These calculated values have been blurred a little, so none is exact.

Modelling the Re impurity in HCP Co at T = 500 K with approximate r²SCAN, one finds that the free energy of segregation to grain boundaries is about -0.28 eV.
According to approximate HSE06, the transition level below conduction band (-1/-3) for Y on Al's site next to a vacancy of Al in α-Al2O3 (R-3c) (remark: Y_Al–v_Al can rearrange into a lower defect) equals about 6.06 eV.
Approximate r2SCAN+rVV10 with HSE06 band edges hole barrier from the lower sheet into the upper for a vertical SnS2/MoSeS heterostructure of monolayers (remark: this method failed a lab check: barrier for holes): about 1.35 eV.
The predicted segregation energy (from the interior of Si) for F_i at the Ge/Si(111) heterointerface (sheet concentration of 1.95×10¹⁴ atoms/cm²) (remark: another sort of site lies lower), using approximate HSE06, is about 0.12 eV.
The approximate r2SCAN (VASP, relaxed, force limit: 0.01, spin orbit: False) prediction for the segregation energy from the bulk of Sn for Si in plane 4 (site 1, with 4 Si as neighbours) at a contact of amorphous Ni0.50Si0.50 on Si, sample 2 is about 0.16 eV.
The table lists the approximate r2SCAN+rVV10 with HSE06 band edges electron barrier for a film of C15 PrMg2(100) on tetragonal BaO2(001) (remark: this method failed a lab check: a barrier's change between two metals on one substrate; 4f levels left out) as 0.92 eV.
Method: approximate r²SCAN; property: segregation energy per defect; structure: the H-doped Ir Σ9(221) grain boundary (interstitial positions 1 and 3 both occupied); value: about -0.52 eV.
In this work, the solute-vacancy binding energy (positive if they attract) for migration of the Zn_Ti–Vac_Ti pair in hcp Ti (P63/mmc) at the approximate r²SCAN level is about 0.06 eV.
The predicted migration barrier (in all three dimensions) for migration of the In_Ga–Vac_Ga pair in GaP (triply negative) (remark: The r2SCAN search in 216 sites also met a path whose top is at only about 2.1 eV), using approximate r²SCAN, is about 2.8 eV.
For the upper bound on the migration barrier (in all three dimensions) of Ge_i diffusion in tetragonal SnO (P4/nmm, net charge 0), approximate r²SCAN yields 1.34 eV.
Property: binding energy (positive if they attract) (Fermi level at the conduction band's bottom); system: a complex of a Ga-for-Zn substitution and an In-for-Zn substitution in ZnO; approximate HSE06 value: about -0.5 eV.
Within the approximate r²SCAN approximation, the upper bound on the migration barrier (in all three dimensions) for Sb_i diffusion in zircon-type ZrSiO4 (I41/amd, triply positive) takes the value about 2.27 eV.
